ML-r²SCAN gives Sc4AlC3 [P63/mmc] a F_vib(298 K) of 36 meV/atom.
ML-r2SCAN+U gives Mg24HgZn4Ni3O32 [I4/mmm] a F_vib(298 K) of 48 meV/atom.
ML-r²SCAN gives Ca3ErRhO6 [R-3c] a F_vib(298 K) of 29 meV/atom.
ML-r²SCAN predicts that AlTaF6 [R-3] has a F_vib(298 K) of 21 meV/atom.
ML-r²SCAN predicts that Fe2BiAlO6 [P21/c] has a F_vib(298 K) of 40 meV/atom.
ML-r²SCAN gives CuZnBeS4 [Imma] a F_vib(298 K) of 9 meV/atom.
ML-r²SCAN gives RbAgWO4 [Cc] a F_vib(298 K) of -2 meV/atom.
ML-r²SCAN gives Li4MoW2O11 [P-1] a F_vib(298 K) of 48 meV/atom.
ML-r2SCAN+U gives RbUCl4 [C2/c] a F_vib(298 K) of -49 meV/atom.
ML-r²SCAN gives Ni3Co4Ge2 [C2/m] a F_vib(298 K) of -6 meV/atom.
ML-r²SCAN predicts that Na2Y5Ag3S10 [C2/c] has a F_vib(298 K) of -25 meV/atom.
ML-r²SCAN predicts that BaRaNbInO6 [C2] has a F_vib(298 K) of 14 meV/atom.
ML-r²SCAN gives Nd3AsO3 [C2/m] a F_vib(298 K) of -2 meV/atom.
ML-r²SCAN gives VSn3 [Pm-3m] a F_vib(298 K) of -51 meV/atom.
ML-r²SCAN predicts that La3Rh2O10 [C2/m] has a F_vib(298 K) of 28 meV/atom.
ML-r2SCAN+U gives Zn2Ca3F10 [C2/m] a F_vib(298 K) of 11 meV/atom.
ML-r2SCAN+rVV10 gives HgScSe [P3m1] a F_vib(298 K) of -58 meV/atom.
ML-r²SCAN gives MgTaO3 [Pbcn] a F_vib(298 K) of 44 meV/atom.
ML-r2SCAN+U predicts that RbLi3Fe(N2O4)3 [C2/c] has a F_vib(298 K) of 61 meV/atom.
ML-r2SCAN+rVV10 predicts that SnGeTe2Se2 [C2] has a F_vib(298 K) of -53 meV/atom.
ML-r²SCAN predicts that Cu3S2 [P-421m] has a F_vib(298 K) of -23 meV/atom.
ML-r²SCAN gives Ti4Co25 [I-43m] a F_vib(298 K) of -5 meV/atom.
ML-r²SCAN predicts that NaHoMo2O8 [P21] has a F_vib(298 K) of 37 meV/atom.
ML-r²SCAN gives Nb3Ni20B6 [Fm-3m] a F_vib(298 K) of 18 meV/atom.
ML-r²SCAN predicts that Ba2CaCr3O12 [C2/c] has a F_vib(298 K) of 34 meV/atom.
ML-r²SCAN gives PdAg2SnF8 [P2/m] a F_vib(298 K) of -8 meV/atom.
ML-r2SCAN+rVV10 gives RbMnSb [P4/nmm] a F_vib(298 K) of -56 meV/atom.
ML-r²SCAN predicts that LaMoN3 [Pmc21] has a F_vib(298 K) of 37 meV/atom.
ML-r²SCAN predicts that ScRh4Ba [F-43m] has a F_vib(298 K) of -41 meV/atom.
ML-r²SCAN gives Sr2As6O11 [P1] a F_vib(298 K) of 23 meV/atom.
ML-r2SCAN+rVV10 gives ZnSnPAs [R3m] a F_vib(298 K) of -20 meV/atom.
ML-r²SCAN gives NaAu(LiN)2 [C2/c] a F_vib(298 K) of 34 meV/atom.